Formula & Symmetry & Theory & Result \\
\hline
Mg₂BeSn₃P₆ & I-42d, No. 122 & ML-r2SCAN & max. e31,f (clamped film) 0.056 C m⁻² \\
Gd₂BiO₂(001) grown on Sb₂Te₃(0001) & - & ML-r2SCAN+rVV10 & minimum distance across the interface d_min 3.12 Å \\
CsAlS2 & P-4m2 & ML-r2SCAN+rVV10 & atomisation energy per atom 4.10 eV/atom \\
RbAlSi & P4/nmm, No. 129 & ML-r2SCAN & absorptive part of the interband relative permittivity at 0.5 eV 1.99 \\